Estimated by a model fitted to DFT

When an In–La defect pair (InSi–LaSi) in β-trisilicon tetranitride in P6₃/m is calculated with ML-predicted HSE06 hybrid DFT, the binding energy (positive if they attract) (between neutral defects) is 0.8 eV.
When Sb on Mo's site next to interstitial H in 2H-MoS2 in P63/mmc is calculated with ML-estimated HSE06 hybrid DFT, the binding energy (positive if they attract) (Fermi level at the conduction band's bottom) is -0.03 eV.